Approximate values: calculated results with some random noise added.

Within the approximate HSE06 + SOC approximation, the hole barrier from the first layer into the second for the interface of In0.5Al0.1875Ga0.3125As0.375P0.625 with indium phosphide on InP(001) takes the value 0.1 eV.
Estimated hole barrier from the first layer into the second for the interface of MgSe1−xTex (x = 0.5625) with CdSe1−xTex (x = 0.0625) on Zn0.8125Mg0.1875Te(001) (approximate HSE06 + SOC): 0.09 eV.
The hole barrier from the first layer into the second obtained with approximate dielectric-dependent hybrid + SOC for LaScO3/PbZrO3 on BaSnO3(001) is -0.87 eV.
Here the hole barrier from the first layer into the second for the interface of In0.0625Al0.5Ga0.4375Sb with Hg0.3125Cd0.6875S0.3125Se0.6875 on InAs(110) is given by approximate HSE06 + SOC as about 1.0 eV.
Entry for the interface of gallium antimonide with AlxGa1−xSb (x = 0.125) on GaSb(001): approximate HSE06 + SOC hole barrier from the first layer into the second = 0.1 eV.
